Machine-learning estimates, not calculations

At the ML-predicted r2SCAN+rVV10 level, Pm-3m PaIr3(100) on Pm-3m YB6(110) shows an interface separation energy of 4.9 J/m².

According to ML-predicted r2SCAN+rVV10, Im-3m Li(100) on R-3m B(01-12) (remark: this method failed a lab check: work of separation) has an interface separation energy of 3.4 J/m².

At the ML-predicted r2SCAN+rVV10 level, C2/m TiO(001) on Pm-3m Ti3AlC(110) shows an interface separation energy of 3.2 J/m².

According to ML-predicted r2SCAN+rVV10, P21/m Nb2Se3(10-1) on I41/a CaWO4(001) (remark: this method failed a lab check: work of separation) has an interface separation energy of 0.4 J/m².

According to ML-predicted r2SCAN+rVV10, C2/m TiO(20-1) on Pm-3m AuZn(100) has an interface separation energy of 2.4 J/m².

According to ML-predicted r2SCAN+rVV10, Cmcm NbB(001) on Im-3m Ta(110) has an interface separation energy of 4.7 J/m².

According to ML-predicted r2SCAN+rVV10, Fddd TiSi2(010) on Fd-3m LiZn(110) has an interface separation energy of 2.2 J/m².

At the ML-predicted r2SCAN+rVV10 level, Pmmn RuB2(110) on R3m NiS(11-20) shows an interface separation energy of 2.2 J/m².

At the ML-predicted r2SCAN+rVV10 level, Fm-3m HfB12(110) on Fm-3m RbI(110) (remark: this method failed a lab check: work of separation) shows an interface separation energy of 0.9 J/m².

According to ML-predicted r2SCAN+rVV10, R-3m Sb(01-15) on I4/m Ti5Te4(110) has an interface separation energy of 0.5 J/m².

According to ML-predicted r2SCAN+rVV10, I-4 Ni3P(110) on Fm-3m PtIn2(110) has an interface separation energy of 2.1 J/m².

According to ML-predicted r2SCAN+rVV10, P4/mmm CoPt(001) on F-43m ZnTe(100) (remark: this method failed a lab check: work of separation) has an interface separation energy of 2.1 J/m².